{"formula": "BaPt11Zn", "sg": "C2/m", "xc": "ML-r²SCAN", "E_form [eV/atom]": -0.32}
{"formula": "SmTi4N6", "sg": "Cmcm", "xc": "ML-r²SCAN", "E_form [eV/atom]": -1.81}
{"formula": "LaTi4Mn5Fe4O20", "sg": "No. 11", "xc": "ML-r2SCAN+rVV10", "E_form [eV/atom]": -2.55}
{"formula": "intermetallic MgMn4Rh5", "sg": "No. 123", "xc": "ML-r²SCAN", "E_form [eV/atom]": -0.45}
{"formula": "FrNdZnCdPo2Te2", "sg": "No. 148", "xc": "ML-r2SCAN+rVV10", "E_form [eV/atom]": -0.97}
{"formula": "titanium indium oxide Ti6In2O", "sg": "No. 12", "xc": "ML-r²SCAN", "E_form [eV/atom]": -0.79}
{"formula": "intermetallic Ca8Mg3Ga10Ir", "sg": "No. 164", "xc": "ML-r²SCAN", "E_form [eV/atom]": -0.46}
{"formula": "niobium telluride Nb2Te3", "sg": "No. 12", "xc": "ML-r2SCAN+rVV10", "E_form [eV/atom]": -0.53}